formula, symmetry, system, functional, remark, result
WMoO2S2, P-3m1, -, ML-HSE, -, electronic dielectric constant 9.0
trigonal Ti15Cr5O26 (titanium chromium oxide), P-3, "neutral oxygen vacancy defect (Vac_O), at the O-rich extreme", ML-r²SCAN, -, defect formation energy 5.44 eV
Pb(001) on TeO2(101) (paratellurite structure), -, -, ML-r2SCAN+rVV10 with HSE06 band edges, -, n-type SBH 1.37 eV
SrAg5(10-10)/BaAgP(10-10) interface, -, -, ML-r2SCAN+rVV10 with HSE06 band edges, this method failed a lab check, n-type SBH 0.62 eV
"Al2O3-CaO-ZrO2 glass (27.5 mol% CaO and 27.5 mol% ZrO2, balance Al2O3)", -, -, ML-r²SCAN, a learned potential made the glass, static relative permittivity 11.8
Cu(111)/CeO2(110) stack, -, -, ML-r2SCAN+rVV10 with HSE06 band edges, -, n-type SBH 0.94 eV
triclinic Nb3K2SbO11, P1, at T = 300 K, ML-r²SCAN, -, lattice thermal conductivity without isotope scattering 1.98 W m-1 K-1
orthorhombic CaLaO4B, Pnma, "neutral oxygen vacancy defect (Vac_O), at the O-rich extreme", ML-r²SCAN, -, defect formation energy 6.32 eV